Estimates, from a fitted model

For each compound: ML-estimated mean atomic volume [Å³]; ML-estimated Debye temperature Θ_D [kelvins]; ML-estimated formation energy [eV/atom]
Sn0.83V0.1162Cr0.0387S2 23.1 233 -0.55
Cs3AsSb3Se9 33.3 139 -0.61
Ga2AgO6Os 11.73 390 -1.50
Na6Mn3GaP5 20.7 321 -0.57
orthorhombic AgCa4Pr3O9 (Ama2, no. 40) 15.24 399 -3.16
cubic GaAsSe (P213, no. 198) 22.9 243 -0.53
orthorhombic NaCrS2O8 (Pnn2, no. 34) 12.27 435 -1.85
SrTiGe 24.3 284 -0.59
ZrSbPH2O7 12.60 343 -2.24
tetragonal Ca2MnSi2O7 (P-421m, no. 113) 13.07 488 -3.15
ZnCuIO4 13.94 284 -1.02
Ce2NiO4 13.16 389 -3.11
BaMgB2O5 12.34 374 -3.02
Na2SmNbWO8 13.24 386 -2.77
NiC4H6SbN2F6 11.24 268 -0.92
tetragonal Cs2AgAuF6 (I4/mmm, no. 139) 19.23 174 -1.94
CaInSi2 22.3 318 -0.30
hexagonal Tb4MnS6O (P63mc, no. 186) 20.1 281 -2.36
tetragonal RbAsSi2S7 (P4bm, no. 100) 25.0 225 -0.76
K0.85Na0.15LaW2O8 14.13 303 -2.68
WV2CaO8 12.71 397 -2.62
orthorhombic SrNiSb (Pnma, no. 62) 24.9 237 -0.73
NbScBi 22.2 220 -0.48
Pr6P3S4Cl 24.8 282 -2.17